To the reader: each result here is what a machine-learned model estimates the named functional would give, not a calculation or measurement. Some random noise has been added.

For a single vanadium interstitial adjacent to an extra Fe atom between lattice sites in zinc-blende GaSb, the pairing energy (isolated neutral defects minus neutral pair, positive if bound) expected from surrogate HSE06 is 2.5 eV.
The binding energy (energy released when two neutral defects form a neutral pair) obtained with surrogate HSE06 for the first-neighbour pair formed by Cl occupying one O site and the Ni_i defect in anatase TiO2 is -0.5 eV.
Using surrogate HSE06, we find that the pair binding energy (energy of the isolated neutral defects minus that of the neutral pair) for an extra N atom between lattice sites next to Ag on the C sublattice in C (Fd-3m) is 2.09 eV.
For substitutional Be directly beside the N interstitial in diamond, the association energy (energy released on pairing, with all species neutral) expected from surrogate HSE06 is 4.65 eV.
With the surrogate HSE06 functional, the complex binding energy (sum of the two neutral formation energies minus that of the neutral pair) for the 1NN complex of the F-on-O substitution with the Si-on-Sc substitution in Sc2O3 works out to 0.6 eV.
For reference, the surrogate HSE06 neutral binding energy (referenced to the two isolated neutral defects, positive if pairing is favoured) for the defect formed when a vacancy left by a missing Si atom captures the Li interstitial in β-Si3N4 is about 5.8 eV.
Next is the first-neighbour pair formed by interstitial B and one Cl atom in an interstitial position in MgO, where surrogate HSE06 puts the neutral complex binding energy at about 7.04 eV.
System: Re at a site normally held by Ga and Ge substituting for Ga side by side in crystalline InGaZnO4, with Ga and Zn ordered in rows; functional: surrogate HSE06; association energy (energy released on pairing, with all species neutral): -0.3 eV.
Note that the surrogate HSE06 complex binding energy (sum of the two neutral formation energies minus that of the neutral pair) for the nearest-neighbour pair of a single N interstitial and the Ni_i defect in zinc-blende GaSb is 1.49 eV.
Within the surrogate HSE06 approximation, the pair binding energy (neutral charge states, negative if unbound) for the first-neighbour pair formed by Ge at a site normally held by Al and a single Ca atom replacing La in LaAlO3 (R-3c) takes the value 4.7 eV.
Based on surrogate HSE06, the neutral-state binding energy for the P_N substitutional defect and the Te_N substitutional defect on neighbouring sites in AlN is estimated at about 0.27 eV.
Entry for Sc on the Hf sublattice directly beside Au occupying one Hf site in Hf0.5Zr0.5O2 in hafnia's polar orthorhombic form, with Hf and Zr in alternate (001) planes: surrogate HSE06 binding energy (separated minus paired, all defects neutral) = 0.86 eV.
For the association energy (energy released on pairing, with all species neutral) for a single Na atom replacing Hf adjacent to Se occupying one O site in monoclinic HfO2, the surrogate HSE06 value is 2.4 eV.
Surrogate HSE06 puts the neutral-pair binding energy (positive when the pair is more stable than its separate neutral parts) for bulk 2H-MoS2 containing C on the Mo sublattice and an interstitial C atom as nearest neighbours at 3.7 eV.
If you need the binding energy (drop in energy from two distant neutral defects to one neutral pair) for a single Ti atom replacing Zn as a nearest neighbour of a vacant Te site in zinc-blende ZnTe, surrogate HSE06 gives 0.8 eV.
